These calculated values have been blurred a little, so none is exact.

Next is the Si-H pair (Si_{Hf}–H_{i}) in HfSiO4 (I41/amd, no. 141), where approximate HSE06 hybrid DFT puts the complex binding energy (neutral pair from neutral constituents, positive means attraction) at about 2.89 eV.
If approximate r2SCAN+rVV10 with HSE06 band edges is used for SnSe2 on MoS2, the resulting conduction band offset ΔEc (positive if lower in MoS2) is about -1.24 eV.
Modelling O-vacancy-assisted migration of O-site N in HfO2 (P21/c, no. 14, monoclinic, 1+ charge state) with approximate r2SCAN meta-GGA, one finds that the Em along [1 -1 0] is 2.2 eV.
With exchange and correlation described by approximate r2SCAN meta-GGA, the energy of segregation from the silicon interior to the interface for the fluorine interstitial defect at the interface formed by Si0.75Ge0.25 on the (110) face of silicon (0.6×10¹⁴ per cm²) (remark: the alloy is an ordered stand-in) is about 0.0 eV.
For the N-N pair (N_{O}–N_{O}) in hafnon (HfSiO4), the approximate r2SCAN meta-GGA minimum energy found with respect to the nearest pair for charge -2 and defect–defect distance 4.91 Å is 0.1 eV.
Approximate r2SCAN meta-GGA puts the complex binding energy ((S_{O}-Zr_{Hf})[-] formed from S_{O}[-] + Zr_{Hf}[0], positive means attraction) for the S-Zr pair (S_{O}–Zr_{Hf}) in m-HfO2 at about -0.05 eV.
[approximate r2SCAN meta-GGA] The upper-bound estimate of the three-dimensional migration energy barrier for Li_{i} diffusion in ordered In0.5Ga0.5As (P-4m2, no. 115, ordered zinc-blende, 1+ charge state) is about 0.5 eV.
For a system consisting of B replacing Al, Ga or In at the interface of In0.5Al0.5P grown on (001) In0.5Ga0.5P (1.55×10¹⁴ per cm²), the approximate HSE06 hybrid DFT band offset shift (In0.5Al0.5P − In0.5Ga0.5P) is 0.0 eV.
The approximate r2SCAN+rVV10 with HSE06 band edges value of the conduction band offset ΔEc (positive if lower in HfSeS) for monolayer ZrSe2 stacked on monolayer HfSeS is -0.11 eV.
Within approximate HSE06 hybrid DFT, the complex binding energy (neutral pair from neutral constituents, positive means attraction) for the Cl-P pair (Cl_{Te}–P_{Te}) in cubic CdTe comes to 2.65 eV.
For Fe migration by the interstitial mechanism in SiC (P63mc, 4H, charge +2) (remark: At the highest saddle the closed shell isn't the lowest electronic state; If the spin changes on the way, to 4 unpaired electrons, the barrier in r2SCAN could be as low as 2.48 eV; If the spin changes on the way, to 4 unpaired electrons, the barrier in HSE06 could be as low as 2.27 eV; If the spin changes on the way, to 2 unpaired electrons, the barrier in r2SCAN in the smaller cell could be as low as 2.63 eV), we find the approximate HSE06 hybrid DFT barrier to migration along the (0 0 1) plane to be about 3.1 eV.
In approximate HSE06 hybrid DFT, the E(impurity in Si0.5Ge0.5) − E(impurity in Si) associated with Si0.5Ge0.5 on (111) Si with N substitution for either Ge or Si at the interface (1.95×10¹⁴ per cm²) (remark: another sort of site lies lower; the alloy is an ordered stand-in) is 0.2 eV.
[approximate HSE06 hybrid DFT] The complex binding energy ((F_{O}-Va_{Hf})[+] formed from F_{O}[+] + Va_{Hf}[0], positive means attraction) for the F-vacancy pair (F_{O}–Va_{Hf}) in monoclinic HfO2 (remark: the host may rearrange around F_O–v_Hf(+1); the host may rearrange around v_Hf(0)) is about 0.3 eV.
The approximate HSE06 hybrid DFT segregation energy from bulk In0.5Al0.5P for In0.5Al0.5P on In0.5Ga0.5P(001) with F incorporated interstitially at the interface (1.55×10¹⁴ per cm²) is -0.08 eV.
Using approximate r2SCAN (VASP, relaxed, cutoff ev: 420, datasets: semicore, spin orbit: False), we find that the segregation energy relative to the bulk for an amorphous Ti0.50Si0.50 contact on Si (sample 3) with In in place of the Si atom at site 1 in the film (adjacent to 4 Ti and 3 Si) is about -0.5 eV.
Question: For F as an interstitial at the interface of Al0.25Ga0.75As on GaAs(001) (0.78×10¹⁴ per cm²), what is the segregation energy from bulk Al0.25Ga0.75As in approximate r2SCAN meta-GGA? Answer: -0.03 eV.
